Approximate values from a learned model for known or invented materials (not simulated directly)

We ran ML-DFT-r2SCAN on K₂TaNb₃O₁₁ in No. 1 and found that its predicted band gap E_g is 2.90 eV.
We ran ML-r2SCAN+U on Cu₃GeO₄ in No. 12 and found that its predicted band gap E_g is 1.15 eV.
When Sc₁₇TaCr in No. 38 is calculated with ML-DFT-r2SCAN, the predicted band gap E_g is 0.00 eV.
When GeIn2 in P-62m is calculated with ML-DFT-r2SCAN, the predicted band gap E_g is 0.00 eV.
When La₂Pd₂Ag in No. 127 is calculated with ML-DFT-r2SCAN, the predicted band gap E_g is 0.00 eV.
We ran ML-DFT-r2SCAN on Ta₂TcGa in No. 166 and found that its predicted band gap E_g is 0.00 eV.
When Sn7Ge7Ru2 in P3 is calculated with ML-DFT-r2SCAN, the predicted band gap E_g is 0.00 eV.
We ran ML-DFT-r2SCAN on BaNiC2 in P4/mmm and found that its predicted band gap E_g is 0.00 eV.
We ran ML-r2SCAN+U on Cs3MoF8 in I-42m and found that its predicted band gap E_g is 2.88 eV.
When Ca₂Mg₂Zn₁₅ in No. 166 is calculated with ML-DFT-r2SCAN, the predicted band gap E_g is 0.00 eV.
When AgCu₄Pt in No. 216 is calculated with ML-DFT-r2SCAN, the predicted band gap E_g is 0.00 eV.
When Y₄Rh₆PdGe₆ in No. 229 is calculated with ML-DFT-r2SCAN, the predicted band gap E_g is 0.00 eV.